crystal; space group; system; functional; remark; transition level ε(1-/0) measured from the VBM [eV]
PbTi₁₅O₃₂; P4̄m2, No. 115; Al_Ti; ML-r²SCAN with HSE06 band edges; further charges may be stable; 0.89
zinc metavanadate; Pbcn, No. 60; Li_Zn; ML-hybrid DFT (HSE06); further charges may be stable; 0.60
CaCu₂S₂; P3̄m1, No. 164; Hᵢ; ML-DD-RSH-CAM; further charges may be stable; 1.64
scandium(III) sulfide; C2/m, No. 12; N_S; ML-hybrid DFT (HSE06); further charges may be stable; 0.12
Zn₂GeSiP₄; I4̄, No. 82; O_P; ML-r²SCAN with HSE06 band edges; further charges may be stable; 1.04
In₃AlSb₄; I4̄2m, No. 121; Ni_Al; ML-DD-RSH-CAM; further charges may be stable; 0.08
NaSbSeS; Cc; Sb vacancy; ML-hybrid DFT (HSE06); further charges may be stable; 0.37
aluminum tantalate; C2/m, No. 12; W_Ta; ML-DD-RSH-CAM; further charges may be stable; 6.36
AuAsO₄; C2/c, No. 15; C_O; ML-r²SCAN with HSE06 band edges; further charges may be stable; 2.91
Li2Mg2(SO4)3; Pbcn; Cu on Mg's site; ML-hybrid DFT (HSE06); further charges may be stable; 3.67
NaYCd₂OF₆; R3̄m, No. 166; vanadium substitutional on Y; ML-DD-RSH-CAM; further charges may be stable; 5.74
WMoS4; P-6m2; interstitial H; ML-DD-RSH-CAM; further charges may be stable; 1.27
RbPt₂S₃; R3̄m, No. 166; As_S; ML-r²SCAN with HSE06 band edges; further charges may be stable; 1.10
F₂Te₂AsP₃; C2, No. 5; Sb_Te; ML-DD-RSH-CAM; further charges may be stable; 0.48
gallium(II) sulfide; P6̄m2, No. 187; V_S; ML-r²SCAN+rVV10 with HSE06 band edges; further charges may be stable; 1.70
ScInSe2; R3m; P on Se's site; ML-r²SCAN+rVV10 with HSE06 band edges; further charges may be stable; 0.00
Cu₂Al₂TeSe₃; C2, No. 5; Hᵢ; ML-r²SCAN with HSE06 band edges; further charges may be stable; 0.88
Rb₂Ce₂CdHgO₆; R3, No. 146; V_O; ML-r²SCAN with HSE06 band edges; further charges may be stable; 2.07
hafnium oxide; F4̄3m, No. 216; Li_O; ML-r²SCAN with HSE06 band edges; further charges may be stable; 5.06
LaErAg₂S₄; Cmm2, No. 35; Mg_Er; ML-r²SCAN with HSE06 band edges; "further charges may be stable; 4f levels left out"; 0.04
barium telluride; P6₃mc, No. 186; Sb_Te; ML-hybrid DFT (HSE06); further charges may be stable; 1.14
Mg2GeSe4; Pnma; Cr on Ge's site; ML-hybrid DFT (HSE06); further charges may be stable; 1.27
Cu₂CdSnSe₂S₂; Fmm2, No. 42; Al_Sn; ML-r²SCAN with HSE06 band edges; further charges may be stable; 0.02
AgGa₂AsSe₂; I4̄m2, No. 119; Mn_Ga; ML-r²SCAN+rVV10 with HSE06 band edges; further charges may be stable; 0.28
Cu₃NbSe₂S₂; Cmm2, No. 35; W_Nb; ML-DD-RSH-CAM; further charges may be stable; 2.58
CaTe2O5; P21/c; C on O's site; ML-r²SCAN with HSE06 band edges; further charges may be stable; 3.18
Sc₂SnS₅; Imm2, No. 44; F_S; ML-r²SCAN+rVV10 with HSE06 band edges; further charges may be stable; 1.65
Zn2Sn2AsP3; C2; C on As's site; ML-hybrid DFT (HSE06); further charges may be stable; 0.02
Cu₂GaAlTe₄; P1, No. 1; V_Cu; ML-hybrid DFT (HSE06); further charges may be stable; 0.03
gadolinium tungstate; Pba2, No. 32; Mn_Gd; ML-r²SCAN with HSE06 band edges; further charges may be stable; 2.77
BaMo₄O₈(PO₄)₂; I4̄2m, No. 121; Hᵢ; ML-r²SCAN with HSE06 band edges; further charges may be stable; 2.80
Cu₂CdSiTe₄; I4̄2m, No. 121; N_Te; ML-r²SCAN+rVV10 with HSE06 band edges; further charges may be stable; 0.03